These calculated values have been blurred a little, so none is exact

Compound, Symmetry, System, Theory, Remark, Result
baddeleyite (zirconia), -, Cl at the O position neighboring the F interstitial (Cl_O–Fᵢ), approximate DFT-HSE06, -, acceptor level (0/1−) above Ev 4.81 eV
zinc-blende gallium phosphide, "F4̄3m, cubic", Te at the P position neighboring a Ga vacancy (Te_P–V_Ga), approximate DFT-HSE06, -, double acceptor level (1−/2−) above Ev 0.82 eV
zinc-blende GaAs, F-43m, N on As's site next to a vacancy of Ga, approximate DFT-HSE06, -, double acceptor level (1−/2−) above Ev 0.14 eV
h-boron nitride, "P6₃/mmc, hexagonal", N-on-B antisite (N_B), approximate DFT-HSE06, the host may rearrange around N_B(-1), acceptor level (0/1−) above Ev 5.19 eV